ML estimates (not simulated directly)

At the ML-r²SCAN level, BaLa₉Zn₂S₈ (barium lanthanum zinc sulfide) (space group R-3m) shows a cohesive energy per atom of 5.22 eV per atom.
At the ML-r²SCAN level, K₂TlBi₃F₁₂ (potassium thallium bismuth fluoride) (space group R-3m) shows a cohesive energy per atom of 3.81 eV per atom.
At the ML-r²SCAN level, Sc₃Mn₃Hf₂Si (scandium manganese hafnium silicide) (space group P-62m) shows a cohesive energy per atom of 4.60 eV per atom.
At the ML-r²SCAN+rVV10 level, Au₃Sn intermetallic (space group Pm-3n) shows a cohesive energy per atom of 3.64 eV per atom.
According to ML-r²SCAN+rVV10, NbPdS₃ (niobium palladium sulfide) (space group P2/m) has a cohesive energy per atom of 4.95 eV per atom.
According to ML-r²SCAN, Nb₁₂PdSn₃ intermetallic (space group Pmmm) has a cohesive energy per atom of 5.87 eV per atom.
According to ML-r²SCAN, MnFeSi₅ (manganese iron silicide) (space group Pm) has a cohesive energy per atom of 4.56 eV per atom.
According to ML-r²SCAN, Mg₃PtC (magnesium platinum carbide) (space group Imma) has a cohesive energy per atom of 4.01 eV per atom.